Estimated by a model fitted to DFT

| crystal | theory | work of separation per unit area [J m-2] |
|---|---|---|
| tetragonal SrGa$_{4}$(103)/cubic TmAu(111) | estimated r2SCAN+rVV10 | 2.1 |